Estimates from a network trained on simulations for known or invented materials (not calculations).

ML-r2SCAN+rVV10 run on non-crystalline Ti9.8W8.9Hf7.1Ta3.9O70.3 (remark: a learned potential made the glass) finished: Young modulus = 77 GPa
ML-r2SCAN+rVV10 run on non-crystalline B30.9Al6.7Ti2O60.4 (remark: a learned potential made the glass) finished: Young modulus = 43.6 GPa
ML-r2SCAN+rVV10 run on non-crystalline silicon-selenium-sulfur (31 at.% Si, 45 at.% Se and 24 at.% S) (remark: a learned potential made the glass) finished: Young modulus = 12.3 GPa
ML-r2SCAN+rVV10 run on amorphous Si79Al21 oxynitride with 57% N (remark: a learned potential made the glass) finished: Young modulus = 184 GPa
ML-r2SCAN+rVV10 run on non-crystalline tungsten-aluminum-hydrogen (78 at.% W, 17 at.% Al and 5 at.% H, mass density 2.129 g cm⁻³) (remark: a learned potential made the glass) finished: Young modulus = 219 GPa
ML-r2SCAN+rVV10 run on non-crystalline Sr36.4Y10.9O52.7 (remark: a learned potential made the glass) finished: Young modulus = 59 GPa
ML-r2SCAN+rVV10 run on amorphous Sn62In21Si17 oxide (remark: a learned potential made the glass) finished: Young modulus = 111 GPa
ML-r2SCAN+rVV10 run on amorphous C33H33Si34 at 2.115 g/cm³ (remark: a learned potential made the glass) finished: Young modulus = 126 GPa
ML-r2SCAN+rVV10 run on non-crystalline Hf28.1Sr7.9O64 (remark: a learned potential made the glass) finished: Young modulus = 118 GPa
ML-r2SCAN+rVV10 run on amorphous Si46La30Co13Sc11 oxynitride with 25% N (remark: a learned potential made the glass) finished: Young modulus = 97 GPa
ML-r2SCAN+rVV10 run on non-crystalline Si24.9Hf10.7Y2.7O34.5N27.1 (remark: a learned potential made the glass) finished: Young modulus = 140 GPa
ML-r2SCAN+rVV10 run on non-crystalline germanium-phosphorus-selenium (25 at.% Ge, 51 at.% P and 24 at.% Se) (remark: a learned potential made the glass) finished: Young modulus = 36.2 GPa